Machine-learning estimates, not calculations

At the surrogate DFT-r2SCAN level, ruthenium hopping between interstitial positions in GaN (3+ charge state) shows a migration barrier of 1.98 eV.